Surrogate-model predictions for possibly hypothetical materials.

monoclinic Ge3O3N2(100) (space group Cm) by ML-r2SCAN meta-GGA → specific surface energy 1.30 J/m^2
rhombohedral FeNaGe3O8(01-12) (space group R-3m) by ML-r2SCAN meta-GGA → specific surface energy 0.96 J/m^2
ScMnNi2 (space group P42/mmc), (101) surface by ML-r2SCAN meta-GGA → specific surface energy 1.76 J/m^2
tetragonal Be2SiO4(110) (space group I-4) by ML-r2SCAN meta-GGA → specific surface energy 1.50 J/m^2
orthorhombic strontium aluminum thorium sulfide SrAl2ThS6(112) (space group Cmcm) by ML-r2SCAN meta-GGA → specific surface energy 0.53 J/m^2
tetragonal intermetallic Zr3Fe(210) (space group P42/n) by ML-r2SCAN+rVV10 → specific surface energy 2.00 J/m^2
rhombohedral intermetallic K4CdBi2(01-18) (space group R-3m) by ML-r2SCAN+rVV10 → specific surface energy 0.25 J/m^2
MgCoPd6 (space group P4/mmm), (100) surface by ML-r2SCAN meta-GGA → specific surface energy 1.64 J/m^2
cubic intermetallic YCuAgIn(110) (space group F-43m) by ML-r2SCAN meta-GGA → specific surface energy 1.19 J/m^2
tetragonal lithium strontium tin oxide Li2SrSnO4(100) (space group I-42m) by ML-r2SCAN meta-GGA → specific surface energy 0.98 J/m^2
orthorhombic manganese indium silicide MnInSi(100) (space group Pnma) by ML-r2SCAN meta-GGA → specific surface energy 0.85 J/m^2
tetragonal intermetallic ScCo2Be2(112) (space group I4/mmm) by ML-r2SCAN meta-GGA → specific surface energy 2.04 J/m^2
triclinic LiAg7Hf4P8O32(22-1) (space group P1) by ML-r2SCAN+rVV10 → specific surface energy 0.85 J/m^2
CrAl (space group Fd-3m), (110) surface by ML-r2SCAN meta-GGA → specific surface energy 1.58 J/m^2
Zr2CuGe4 (space group Cmcm), (130) surface by ML-r2SCAN meta-GGA → specific surface energy 1.47 J/m^2
rhombohedral Ti3Si2N6(0001) (space group R-3m) by ML-r2SCAN meta-GGA → specific surface energy 0.04 J/m^2